Surrogate-model predictions for known or invented materials (not simulated directly)

## TiN(110)–ML GeS interface
ML-r2SCAN+rVV10 with HSE06 band edges results
remark: this method failed a lab check
electron barrier: 1.23 eV

## TiN(100)–ML WSe2 interface
ML-r2SCAN+rVV10 with HSE06 band edges results
remark: this method failed a lab check
electron barrier: 0.20 eV